Wherever a method is named below, the value is a machine-learned estimate of what it would give, not a calculation or measurement. Some random noise has been added.

The ML-HSE06 hybrid DFT result for the association energy (> 0 is attractive) for neutral pair from neutral constituents of a Ba_Si-Re_Si pair in beta-silicon nitride is 1.2 eV.
The ML-HSE06 hybrid DFT number for the E_bind (positive means attraction) for neutral pair from neutral constituents of Pt_Si-W_i in Si is about 2.1 eV.
With the ML-r2SCAN meta-GGA functional, the energy of segregation (dopant at the optimal interface site minus dopant in the semiconductor) for the Sn_Si substitutional defect at the interface between YGe and Si(110) (remark: an idealized interface) works out to -0.60 eV.
If you need the binding energy (positive if they attract) (between neutral defects) for an In dopant on a Si site complexed with an interstitial F atom in zinc-blende Si0.5Ge0.5 (alloy with ordered site occupancy), ML-HSE06 hybrid DFT gives about 0.8 eV.
Question: For an interstitial sodium atom attached to the Bi3V cluster in diamond cubic Si (Fd-3m), what is the interstitial binding energy (relative to the existing neutral cluster and a distant neutral interstitial, positive if bound) in ML-HSE06 hybrid DFT? Answer: about 1.3 eV.
The value we adopt for the ML-HSE06 hybrid DFT trapping energy (energy released when the neutral cluster binds one more neutral interstitial) of the chromium interstitial added to a monovacancy with three Ga substituted in its first shell in Ge is 2.61 eV.
